At the ML-r2SCAN+rVV10 level, monoclinic scandium niobate (010) covered by tetragonal tantalum arsenide (001) (remark: this method failed a lab check) shows a work of separation per unit area of 2.50 J m⁻².

At the ML-r2SCAN+rVV10 level, I4/m Hf5Te4(100) on Pnma LaYO3(100) (remark: this method failed a lab check) shows a work of separation per unit area of 0.91 J m⁻².

According to ML-r2SCAN+rVV10, pyrite-type ruthenium ditelluride (100) covered by tetragonal CsAuCl3(112) (remark: this method failed a lab check) has a work of separation per unit area of 0.66 J m⁻².

At the ML-r2SCAN+rVV10 level, monoclinic indium tantalate (110) covered by trigonal platinum disulfide (0001) (remark: this method failed a lab check) shows a work of separation per unit area of 0.39 J m⁻².